The following values are all machine-learning estimates of the named functional's results, rather than calculations or measurements. Some random noise has been added.

Our estimated r2SCAN estimate of the segregation energy for a single copper interstitial located at the Si(001)/Hf5Ge3 (Mn5Si3 type) boundary (remark: an idealized interface) is -1.83 eV.
In this work, the segregation energy (dopant energy at the best interface site minus that inside the semiconductor) for the Ca5Ge3 (relaxed from COD 1525750)/Si(110) heterointerface hosting tin occupying one Si site (remark: an idealized interface) at the estimated r2SCAN level is -0.9 eV.
The estimated r2SCAN functional places the interface segregation energy (lowest-energy interface site minus semiconductor bulk site) for one indium atom in place of a host Si atom where Si0.6Ca0.4O1.16N0.29 meets SiGe(001) (remark: an idealized interface; a learned potential made the glass) at -0.2 eV.
Method: estimated r2SCAN; property: minimum segregation energy (interface minus semiconductor interior, at the most favourable site); structure: an interstitial iron atom at the buried interface of TiGe2-covered Si(111) (remark: an idealized interface); value: -2.3 eV.
Question: For one tungsten atom in an interstitial position at the Ge(001) face beneath a layer of YB2 (remark: an idealized interface), what is the segregation energy (dopant energy at the best interface site minus that inside the semiconductor) in estimated r2SCAN? Answer: -2.83 eV.
As for an interface between In and Si(111) containing nitrogen on a host lattice site (remark: an idealized interface), the interfacial segregation energy with estimated r2SCAN comes out at -1.65 eV.
Density functional theory with estimated r2SCAN puts the dopant segregation energy (best interface site relative to the semiconductor interior, negative if the interface is preferred) for the aluminum interstitial at the V3Pt/Si(111) interface (remark: an idealized interface) at about -2.0 eV.
As for the sodium interstitial at the plane of contact between V3Ge and Ge(110) (remark: an idealized interface), the segregation energy per dopant atom with estimated r2SCAN comes out at -1.85 eV.
This section concerns tantalum at an interstitial site at the HfO2/Si(001) interface (remark: an idealized interface; a learned potential made the glass), whose dopant segregation energy in estimated r2SCAN is about -0.3 eV.
The segregation energy (minimum dopant energy over interface sites minus its energy within the semiconductor) for a single silver interstitial at the interface of SiGe3(001) with an overlayer of Y0.8Ta0.2O1.7 (remark: an idealized interface; a learned potential made the glass), according to estimated r2SCAN, is about -1.6 eV.
Within the estimated r2SCAN approximation, the energy of segregation (dopant at the optimal interface site minus dopant in the semiconductor) for the YPt2/Ge(001) interface with an extra carbon atom between lattice sites (remark: an idealized interface) takes the value -2.8 eV.
The short answer is that the estimated r2SCAN energy of segregation (dopant at the optimal interface site minus dopant in the semiconductor) for an interface between TiAl3 (D022) and Si(111) containing the lithium interstitial (remark: an idealized interface) is about -0.9 eV.
Result for zinc on a host lattice site in the interfacial region of Cr3Si/SiGe(110) (remark: an idealized interface), estimated r2SCAN level, interface segregation energy (referenced to the dopant inside the semiconductor, negative if the best interface site attracts it): -1.2 eV.
For reference, the estimated r2SCAN best-site segregation energy for bismuth on the Si sublattice in the interfacial region of EuSi2/SiGe(001) (remark: an idealized interface) is -1.7 eV.
Going by estimated r2SCAN, the interfacial segregation energy for the SiO2/SiGe3(001) heterointerface hosting the Cl_i defect (remark: an idealized interface; a learned potential made the glass) should be -2.8 eV.
Estimated r2SCAN puts the segregation energy for Ta2B on Si(001) with selenium substituting for Si at the interface (remark: an idealized interface) at -1.4 eV.
